| compound | symmetry | method | predicted bandgap energy [eV] |
|---|---|---|---|
| monoclinic C6H18Cl4P2Ge | P21/c | ML-HSE06 | 4.67 |